Machine-learning estimates, not calculations

ZnAl₂Se₄(100) [I4̄] on a SiS₂(010) [Ibam] substrate was studied in estimated r2SCAN+rVV10, where its work of separation equals 0.15 J/m².
Within estimated r2SCAN+rVV10, ErSb(100) [Fm3̄m] on a Ni₃Si(111) [Pm3̄m] substrate is found to have a work of separation of 2.27 J/m².